These calculated values have been blurred a little, so none is exact.

Checked the approximate r2SCAN meta-GGA ε(0/1-) − E$_v$ for the H–vacancy complex (H$_\text{i}$–Va$_\text{B}$) in hexagonal BN and got about 0.66 eV.
For Ca migration by the interstitial mechanism in ZnO (P63mc, wurtzite, charge +2) (remark: In r2SCAN a form with the displaced host atom further from the guest, or the host further rearranged, lies up to 0.3 eV below the lowest compact form), the migration barrier in the (0 0 1) plane expected from approximate r2SCAN meta-GGA is about 0.52 eV.
Note that the approximate HSE06 hybrid DFT binding energy of the complex (Fermi energy at mid-gap, positive = bound) for Sb on Ge's site next to interstitial F in diamond-cubic Ge (Fd-3m) is 0.41 eV.
For the vacancy–Zr complex (Va$_\text{O}$–Zr$_\text{Hf}$) in monoclinic HfO$_2$, the minimum computed energy of the pair at 4.28 Å relative to the pair at its shortest separation (total charge +2) at the approximate r2SCAN meta-GGA level of theory is about 0.10 eV.
Here the segregation energy relative to the bulk for B-doped a-Ti$_{0.50}$Si$_{0.50}$/Si contact sample 15 (dopant on Si site 4, layer 2, coordination: 1 Ti + 4 Si) is given by approximate r²SCAN (VASP, unrelaxed) as about -0.34 eV.
We report the approximate r²SCAN (Ansatz, on VASP's structure) electron barrier height shift for a-Ti$_{0.50}$Si$_{0.50}$/Si contact sample #3 with Si-site S in the film (site #5, neighbors 8 × Ti, 1 × Si) as 0.12 eV.
At the approximate r2SCAN meta-GGA level, the upper limit of the migration energy within the (0 0 1) plane for B$_\text{i}$ diffusion in orthorhombic NiSi (Pnma) is 1.2 eV.
Approximate r²SCAN+rVV10 with HSE06 band edges | a bilayer with arsenene on top of MoSi$_2$N$_4$ | conduction-band edge of the top layer above that of the bottom layer | about 0.29 eV
Our approximate r2SCAN meta-GGA estimate of the interfacial segregation energy relative to bulk Si$_{0.5}$Ge$_{0.5}$ for Zn replacing Ge or Si at the interface between Si$_{0.5}$Ge$_{0.5}$ and the Si(111) substrate (1.95 x 10^14 cm^-2) (remark: the alloy is an ordered stand-in) is 0.11 eV.
The approximate dielectric-dependent hybrid + spin-orbit coupling conduction-band edge of the second layer above that of the first layer for a PbSnO$_3$/BaSn$_{0.5}$Ti$_{0.5}$O$_3$ heterostructure (substrate: PbSnO$_3$(001)) (remark: this method failed a lab check: barrier for electrons) is 0.99 eV.
Approximate dielectric-dependent hybrid + spin-orbit coupling valence-band edge of the first layer above that of the second layer for an AgNbO$_3$/AgTa$_{0.75}$Nb$_{0.25}$O$_3$ heterostructure (substrate: PbGeO$_3$(001)): about 0.4 eV.
The entry for a bilayer with PdS$_2$ on top of ZrSeS records the approximate r²SCAN+rVV10 with HSE06 band edges conduction-band edge of the top layer above that of the bottom layer as about 0.60 eV.
